compound, functional, remark, Schottky barrier height for electrons [eV]
TaSe3(10-1) (P2_1/m) deposited on RbO(011) (Immm), ML-r2SCAN+rVV10 with HSE06 band edges, this method failed a lab check, 2.66